Machine-learning estimates, not calculations

Formula	Theory	Remark	Work of interfacial separation [J/m^2]
Im-3m Ta(110) on Cmc21 Cs2S3(110)	ML-r2SCAN+rVV10	this method failed a lab check: work of separation	1.3
Tl₂O(0001) [R3̄m] covered by Mg₃Sb₂(0001) [P3̄m1]	ML-r2SCAN+rVV10	-	0.4
MgTe₂(110) [Pa3̄] covered by Ni₃Sn₄(201̄) [C2/m]	ML-r2SCAN+rVV10	this method failed a lab check: work of separation	1.4
SrHBr(001) [P4/nmm] covered by AlP(110) [F4̄3m]	ML-r2SCAN+rVV10	-	0.2
Mg₃P₂O₈(011) [P2₁/c] covered by Ti₃Ge(101) [I4̄]	ML-r2SCAN+rVV10	this method failed a lab check: work of separation	1
Ba₃MgNb₂O₉(0001) [P3̄m1] covered by MoO₂(010) [P2₁/c]	ML-r2SCAN+rVV10	this method failed a lab check: work of separation	1.2
P41212 SiO2(100) on Fd-3m Ge(111)	ML-r2SCAN+rVV10	-	2.3
Fm-3m ScB12(111) on P-3m1 BaMg2As2(0001)	ML-r2SCAN+rVV10	this method failed a lab check: work of separation	1.6